Learned estimates of DFT results for possibly hypothetical materials.

Within ML-r2SCAN, the (113) surface of La4YAu5 in P4/mmm is found to have a specific surface energy of 0.92 J/m².
a VAl2O2Se2(10-17) slab in R-3m, no. 166 was studied in ML-r2SCAN, where its specific surface energy equals 0.66 J/m².
Within ML-r2SCAN, a Zn2Ru3Gd(11-21) slab in P6/mmm, no. 191 is found to have a specific surface energy of 1.74 J/m².
Within ML-r2SCAN, the (011) surface of Rb3Cd2Cl7 in Pnnm is found to have a specific surface energy of 0.21 J/m².